The (100) surface plane of AsSSe₂ (space group P1) was studied in ML-r2SCAN+rVV10, where its ionization potential (IP) equals 5.60 eV.
The (001) surface plane of LaO₄Pa (space group I4₁/amd) was studied in ML-r2SCAN, where its ionization potential (IP) equals 6.11 eV.
The (101) surface of Zn2Te2O7 (space group P1) was studied in ML-r2SCAN, where its ionization potential (IP) equals 6.87 eV.
The (112) surface plane of Al₂Be₂IrNiO₈ (space group P2₁/c) was studied in ML-r2SCAN+U, where its ionization potential (IP) equals 5.78 eV.
The (112̄) surface plane of Ba₃Ca₂N₆Si₂ (space group C2/m) was studied in ML-r2SCAN, where its ionization potential (IP) equals 1.94 eV.
The (10-14) surface of KNdTe2 (space group R-3m) was studied in ML-r2SCAN+rVV10 (remark: 4f levels left out), where its ionization potential (IP) equals 4.81 eV.
Within ML-r2SCAN+rVV10, the (100) surface plane of Te₂Zn (space group Pa3̄) is found to have an ionization potential (IP) of 4.82 eV.
The (100) surface of PbZnF6 (space group P-1) was studied in ML-r2SCAN+U+rVV10, where its ionization potential (IP) equals 9.86 eV.